According to ML-r2SCAN+rVV10, the (001) facet of K6Cr3O2 (space group I4/mmm) has a work function φ of 2.32 eV.
At the ML-r2SCAN+rVV10 level, GeSb4O7 (space group P2_1/m) shows a m_e* of 0.95 mₑ.
At the ML-r2SCAN+rVV10 level, the (11-20) facet of MgBeS2 (space group R3m) shows a valence band maximum below the vacuum level of 6.32 eV.
According to ML-r²SCAN, CrRhZnGa (space group F-43m) has a formation energy from the elements of -0.36 eV/atom.
According to ML-r²SCAN, a neutral tellurium-site vacancy (VTe) in Ba4Al6O12Te (space group Fdd2) (Te-rich) has an E_form of 3.77 eV.
At the ML-r2SCAN+rVV10 level, P42/nmc HfO2(100) on R-3m MgCN2(01-12) (remark: this method failed a lab check) shows a work of interfacial separation of 1.29 J m-2.
At the ML-r2SCAN+rVV10 level, the (11-20) facet of HgAlPTe (space group P3m1) shows a valence band maximum below the vacuum level of 5.25 eV.
According to ML-r2SCAN+U, the (010) facet of CaMnTe2O6 (space group C2/c) has a valence band maximum below the vacuum level of 5.45 eV.
According to ML-r²SCAN, NiSi/AlGaN2(10-10) has an interfacial energy γ of 1.62 J m-2.
According to ML-r²SCAN, amorphous N32Cu27B41 (remark: a learned potential made the glass) has a mass density ρ_m of 4.28 g/cm³.
At the ML-RPBE level, the (001) facet of Cu4TeSe5 (space group Pmmn) shows an O adsorption energy (RPBE) of 1.84 eV.
According to ML-r2SCAN with HSE06 band edges, a praseodymium substitutional on lithium (PrLi) in Li2CN2 (space group I4/mmm) (remark: further charges may be stable; 4f levels left out) has an acceptor ionization energy (-/0) of 4.55 eV.
According to ML-r²SCAN, MgCdSe2 (space group Cm) has an electronic contribution to the dielectric constant of 5.15.
At the ML-HSE06 + spin-orbit coupling level, MgS0.8125Se0.1875/In0.0625Al0.6875Ga0.25As0.0625P0.75Sb0.1875, strained to Ge (110) (remark: this method failed a lab check) shows a CBO (In0.0625Al0.6875Ga0.25As0.0625P0.75Sb0.1875 − MgS0.8125Se0.1875) of -0.30 eV.
According to ML-r²SCAN, Y6AuIr2 (space group P-62m) has a Drude plasma frequency of 2.17 eV.
At the ML-r²SCAN level, Ti3Al21Fe2Pd8 (space group P4/mmm) shows a Drude plasma frequency of 3.04 eV.
At the ML-r²SCAN level, a neutral ruthenium-site vacancy (VRu) in Ba4Zn2RuReO12 (space group P2_13) (Ru-rich) shows an E_form of 7.99 eV.
At the ML-B3LYP level, BaB2O4 (space group R-3) shows a formation energy from the elements of -2.87 eV/atom.
At the ML-r2SCAN+rVV10 level, Au(111)/1L HfSe2 shows an unrelaxed work of adhesion of 0.58 J m-2.
At the ML-r2SCAN+D4 level, the (10-12) facet of NaNi2Te3 (space group P6_3/mmc) shows a work function φ of 4.68 eV.
According to ML-r2SCAN+rVV10, SnSbP (space group C2/m) has a bulk elastic modulus of 29.6 GPa.
According to ML-r²SCAN, CaLaAgSeS2 (space group Imm2) has an electronic part of the relative permittivity at the r²SCAN level of 6.32.
At the ML-HSE06 + spin-orbit coupling level, Si0.8125Ge0.1875/Cd0.6875Mg0.3125S0.75Te0.25, strained to AlAs0.875Sb0.125 (110) (remark: this method failed a lab check) shows a CBO (Cd0.6875Mg0.3125S0.75Te0.25 − Si0.8125Ge0.1875) of 0.11 eV.
At the ML-r2SCAN+rVV10 level, the interface between Ni(111) and TiSi-terminated Ti5Si3(10−11) (Mn5Si3 structure) (remark: this method failed a lab check) shows a work of separation (WoS) of 4.12 J m-2.